Rough figures, taken from calculations and perturbed at random.

For Cd_Ga or Cd_In at the In₀.₅Ga₀.₅As/InP(001) interface (1.43×10¹⁴ per cm²), the energy of segregation to the interface from within InP expected from approximate hybrid DFT (HSE06) is -0.23 eV.
For a system consisting of Hf migration by the interstitial mechanism in La2O3 (P-3m1, hexagonal, charge +4), the approximate DFT (r2SCAN) three-dimensional diffusion barrier (upper limit) is 2.81 eV.
For reference, the approximate r2SCAN+rVV10 work per unit area to rigidly separate the interface for the Pt (110)/1L-WS₂ contact is 1.45 J/m².
The predicted binding energy Eb ((Ge_Ga–V_Ga)⁰ from Ge_Ga⁺ + V_Ga⁻, energy cost of separating the pair) for Ge on Ga's site next to a vacancy of Ga in beta-Ga2O3 (C2/m) (remark: v_Ga can rearrange into a lower defect), using approximate hybrid DFT (HSE06), is about 0.65 eV.
System: N in place of Ge or Si at the interface of Si on Si0.75Ge0.25(001) (1.66×10¹⁴ per cm²) (remark: another sort of site lies lower; the alloy is an ordered stand-in; a nearly equal site gives another shift); functional: approximate hybrid DFT (HSE06); change in band lineup (Si minus Si₀.₇₅Ge₀.₂₅): about -0.05 eV.
Approximate hybrid DFT (HSE06) puts the (2-/-) defect level above the top of the valence band for a hafnium monovacancy (V_Hf) in ordered Hf₀.₅Zr₀.₅O₂ (#7, an ordered alloy) (remark: the host may rearrange around v_Hf(-1); v_Hf can rearrange into a lower defect) at 1.91 eV.
For In replacing Ge or Si at the interface between Ge and the Si(001) substrate (1.69×10¹⁴ per cm²), the approximate DFT (r2SCAN) energy of segregation from the germanium interior to the interface is 0.1 eV.
According to approximate hybrid DFT (HSE06), the energy of segregation to the interface from within In₀.₅Ga₀.₅P for B_Ga or B_In at the In₀.₅Ga₀.₅P/GaAs(001) interface (1.56×10¹⁴ per cm²) equals about -0.07 eV.
The value we adopt for the approximate HSE06+SOC conduction band offset (second layer relative to the first layer) of the Al₀.₈₁₂₅In₀.₁₈₇₅N/Ga₀.₈₇₅Al₀.₁₂₅N heterojunction grown on GaN(0001) is -0.2 eV.
With approximate hybrid DFT (HSE06), the highest TS energy among impurity hops for V_O-mediated Cl_O diffusion in zircon-type ZrSiO₄ (charge state +1) (remark: At the highest saddle the closed shell isn't the lowest electronic state) is about 3.9 eV.
We consider a defect pair of a zinc monovacancy and hydrogen at an interstitial site (V_Zn–Hᵢ) in ZnO, for which the approximate hybrid DFT (HSE06) (-/0) defect level above the top of the valence band is 0.26 eV.
Entry for As substituting for Si in plane 2 (site 1, 4 Si neighbors) at the a-Ti₀.₃₃Si₀.₆₇/Si interface, sample 2: approximate HSE06+SOC impurity segregation energy from the bulk = -1.2 eV.
Result for As in place of Ge or Si at the interface of Si0.75Ge0.25 on Si(110) (1.19×10¹⁴ per cm²) (remark: the alloy is an ordered stand-in), approximate DFT (r2SCAN) level, energy of segregation to the interface from within Si₀.₇₅Ge₀.₂₅: 0.0 eV.
For Te in place of As at the interface of AlAs on GaAs(001) (1.56×10¹⁴ per cm²), the energy at the As site in the seventh atomic layer of GaAs relative to the main interface site expected from approximate DFT (r2SCAN) is 0.00 eV.
The change in electron barrier height (ΔΦB,n) for Sn substituting for Si in plane 2 (site 1, 4 Si neighbors) at the a-Mo₀.₃₃Si₀.₆₇/Si interface, sample 2, according to approximate HSE06+SOC, is about -0.1 eV.
